Estimates for ideal, clean interfaces

Cd (10-10) (P63/mmc) deposited on MoTe2 (0001) (P63/mmc) / estimated r²SCAN+rVV10 (remark: this method failed a lab check: work of separation) / work of separation: 0.5 J/m²
NiAl (110) deposited on X1 oxyorthosilicate-type La2SiO5 (−101) / estimated r²SCAN+rVV10 (remark: this method failed a lab check: a work of adhesion's change between two substrates) / work of separation: 1.3 J/m²
In (101) deposited on calcite-type MgCO3 (10−14) / estimated r²SCAN+rVV10 (remark: this method failed a lab check: a work of adhesion's change between two substrates) / work of separation: 0.3 J/m²
Au (100) (Fm-3m) deposited on CdF2 (110) (Fm-3m) / estimated r²SCAN+rVV10 (remark: this method failed a lab check: work of separation) / work of separation: 0.8 J/m²
I4/mmm Pt2Si(112) on F-43m BeTe(110) / estimated r²SCAN+rVV10 (remark: this method failed a lab check: work of separation) / work of separation: 1.4 J/m²
ThN (111) (Fm-3m) deposited on Nb3Sn (111) (Pm-3n) / estimated r²SCAN+rVV10 / work of separation: 3 J/m²
P4/mbm V3B2(100) on Fm-3m AgCl(110) / estimated r²SCAN+rVV10 (remark: this method failed a lab check: work of separation) / work of separation: 2.7 J/m²
P213 PtAl(110) on I-42d CdSnP2(110) / estimated r²SCAN+rVV10 (remark: this method failed a lab check: work of separation) / work of separation: 1.9 J/m²
AuSn (10-11) (P63/mmc) deposited on TaSe3 (10-2) (P21/m) / estimated r²SCAN+rVV10 / work of separation: 0.8 J/m²
BaF2 (110) (Fm-3m) deposited on GaP (110) (F-43m) / estimated r²SCAN+rVV10 / work of separation: 0.3 J/m²
TcP3 (100) (Pnma) deposited on SrCaGe (100) (Pnma) / estimated r²SCAN+rVV10 / work of separation: 1.3 J/m²
NbAu2 (11-20) (P6/mmm) deposited on Cu3Al (021) (Pmmn) / estimated r²SCAN+rVV10 / work of separation: 3.4 J/m²
CuZn(110) on LiNbO3(11−20) (lithium niobate structure) / estimated r²SCAN+rVV10 (remark: this method failed a lab check: a work of adhesion's change between two substrates) / work of separation: 0.7 J/m²
Rh (001) deposited on CuAl2-type Ni2B (112) / estimated r²SCAN+rVV10 (remark: this method has passed no lab check, and failed one on pairs that react) / work of separation: 4.6 J/m²
Si (100) (Fd-3m) deposited on CaZnF4 (001) (I41/a) / estimated r²SCAN+rVV10 / work of separation: 1 J/m²
Ta5B6 (111) (Cmmm) deposited on ThTe (110) (Pm-3m) / estimated r²SCAN+rVV10 / work of separation: 2.7 J/m²
LiZn (100) (Fd-3m) deposited on TbPO4 (110) (I41/amd) / estimated r²SCAN+rVV10 (remark: this method failed a lab check: work of separation) / work of separation: 1 J/m²
IrO2 (110) (P42/mnm) deposited on RbCaF3 (100) (Pm-3m) / estimated r²SCAN+rVV10 (remark: this method failed a lab check: work of separation) / work of separation: 1.6 J/m²
Pd3Te2 (110) (Cmcm) deposited on MnF2 (110) (P42/mnm) / estimated r²SCAN+rVV10 (remark: this method failed a lab check: work of separation) / work of separation: 0.5 J/m²
PdTe2 (0001) (P-3m1) deposited on WC (10-10) (P-6m2) / estimated r²SCAN+rVV10 / work of separation: 1.3 J/m²
LaMg (110) (Pm-3m) deposited on HfN (100) (Fm-3m) / estimated r²SCAN+rVV10 / work of separation: 1.8 J/m²
V3B2 (201) (P4/mbm) deposited on K2Te (110) (Fm-3m) / estimated r²SCAN+rVV10 (remark: this method failed a lab check: work of separation) / work of separation: 1 J/m²
TaO2 (100) (P42/mnm) deposited on Li3As (10-10) (P63/mmc) / estimated r²SCAN+rVV10 (remark: this method failed a lab check: work of separation) / work of separation: 0.6 J/m²
Fm-3m Ca(110) on Cmcm YGe3(021) / estimated r²SCAN+rVV10 / work of separation: 2 J/m²